Estimated by a model fitted to DFT

| formula | symmetry | case | theory | remark | result |
|---|---|---|---|---|---|
| HfZrO4 | Pc | nearest-neighbour configuration of W at a site normally held by Zr and Ta occupying one Hf site, an ordered alloy | ML-estimated HSE06 | shallow levels aren't counted | 0/-1 thermodynamic level (from VBM) 4.65 eV |
| beta-Ga2O3 | C2/m | La substituting for Ga directly beside Mo occupying one Ga site | surrogate HSE06 | shallow levels aren't counted | +3/+2 thermodynamic level (from VBM) 1.38 eV |
| C | Fd-3m | nearest-neighbor pair of substitutional antimony on the carbon sublattice and magnesium replacing a carbon atom | ML-HSE06 | shallow levels aren't counted | transition level above valence band (0/-1) 3.69 eV |
| 2H-AlN | - | Hf_Al-Se_N pair | ML-predicted HSE06 | shallow levels aren't counted | transition level above valence band (+1/0) 4.5 eV |
| zinc-blende InP | - | interstitial lithium beside niobium on the indium site | ML-HSE06 | shallow levels aren't counted | transition level above valence band (+2/+1) 0.6 eV |
| MgO | Fm-3m | In_Mg-Zr_Mg pair | ML-predicted HSE06 | shallow levels aren't counted | 0/-1 level relative to the VBM 6.34 eV |
| silicon | - | first-neighbour pair formed by one Mn atom in an interstitial position and Pt on the Si sublattice | ML-estimated HSE06 | shallow levels aren't counted | transition level for +1/0 relative to the VBM 0.67 eV |
| alpha-GaN | - | nearest-neighbor pair of Sc at a Ga site and a La atom occupying a Ga site | surrogate HSE06 | shallow levels aren't counted | transition level for +1/0 relative to the VBM 0.23 eV |
| wurtzite ZnO | - | Si_Zn-Co_i complex | ML-predicted HSE06 | shallow levels aren't counted | position of the +4/+3 level above the VBM 0.68 eV |
| bulk 2H-MoS2 | - | Na_Mo-V_S complex | ML-predicted HSE06 | shallow levels aren't counted | transition level above valence band (-1/-2) 0.91 eV |
| monoclinic HfO2 | - | C on O's site next to Mo on Hf's site | ML-predicted HSE06 | shallow levels aren't counted | transition level above valence band (-2/-3) 5.41 eV |
| bulk hexagonal BN | - | La_B-H_i complex | estimated HSE06 | shallow levels aren't counted | ε(+1/-1) referenced to the valence band edge 3.56 eV |
| alpha-Al2O3 | R-3c | first-neighbour pair formed by one Ca atom in place of a host Al atom and a single Sr atom replacing Al | ML-predicted HSE06 | shallow levels aren't counted | ε(0/-1) above the valence band maximum 1.39 eV |
| cubic Sc2O3 | Ia-3 | Hf on Sc's site next to N on O's site | ML-estimated HSE06 | shallow levels aren't counted | location of ε(+3/+2) above the valence band edge 1.46 eV |
| α-quartz SiO2 | - | Mg_Si-Sc_Si pair | ML-estimated HSE06 | shallow levels aren't counted | transition level above valence band (-2/-3) 4.8 eV |
| beta-Si3N4 | P63/m | B atom occupying a Si site paired with Sc replacing a Si atom | ML-estimated HSE06 | shallow levels aren't counted | transition level above valence band (+1/0) 0.07 eV |
| zinc-blende BAs | - | K atom at an interstitial site beside Nb replacing a B atom | surrogate HSE06 | shallow levels aren't counted | ε(+2/+1) above the valence band maximum 0.55 eV |
| alpha-quartz GeO2 | P3121 | Mn on Ge's site next to Sn on Ge's site | ML-predicted HSE06 | shallow levels aren't counted | ε(0/-1) referenced to the valence band edge 3.85 eV |
| 2H-WS2 | - | nearest-neighbor pair of a S vacancy and an I atom occupying a S site | ML-estimated HSE06 | shallow levels aren't counted | +1/0 level relative to the VBM 0.6 eV |
| zinc-blende GaAs | - | complex of boron at a gallium site and iron substituting for gallium | surrogate HSE06 | shallow levels aren't counted | transition level for 0/-1 relative to the VBM 0.49 eV |
| 4H-SiC | - | first-neighbour pair formed by an extra Cu atom between lattice sites and an extra F atom between lattice sites | estimated HSE06 | shallow levels aren't counted | transition level above valence band (+2/0) 0.52 eV |
| InGaZnO4 | P2/m | interstitial fluorine beside an arsenic atom occupying an oxygen site, an ordered alloy | ML-HSE06 | shallow levels aren't counted | ε(0/-1) above the valence band maximum 2.48 eV |
| rutile TiO2 | - | Hf_Ti-La_Ti pair | surrogate HSE06 | shallow levels aren't counted | E(0/-1) − E_VBM 0.49 eV |
| hexagonal La2O3 | - | nearest-neighbor pair of Ti replacing a La atom and Ca on the La site | ML-estimated HSE06 | shallow levels aren't counted | transition level above valence band (-1/-2) 4.54 eV |